# Surrogate-model predictions for real and hypothetical materials (not simulated directly)

* orthorhombic CrAl5Ga4 (Pmmm): ML-r²SCAN mean atomic volume 16.4 Å³/atom